# Machine-learning estimates

compound, space group, functional, modulus of elasticity in tension [GPa]
Sc3As2Se, Immm, ML-r2SCAN, 153
rhodium gallium arsenide Rh2GaAs3, P-4m2, ML-r2SCAN, 111
Au6PdSn4Ca3Sr, P4/mmm, ML-r2SCAN, 53
Mg5P2Se2, P-4m2, ML-r²SCAN+rVV10, 61
CsLiFeS2, Cmme, ML-r²SCAN+rVV10, 50
zinc copper oxide Zn4Cu2O, P4/nmm, ML-r2SCAN, 103
Sc2TaO4(PO4), I-4m2, ML-r2SCAN, 199
magnesium platinum indium germanide Mg3PtIn3Ge2, P-62m, ML-r2SCAN, 77